{"formula": "CsCa(SiO3)Cl", "sg": "R3", "case": "at 300 K", "xc": "ML-DFT (r2SCAN)", "isochoric volumetric heat capacity [MJ/(m³ K)]": 1.56}
{"formula": "Hf2Nb2Al2Zn6Ag", "sg": "Amm2, no. 38", "xc": "ML-DFT (r2SCAN)", "ρλ figure of merit along the worst transport axis [×10⁻¹⁶ Ω m²]": 34.3}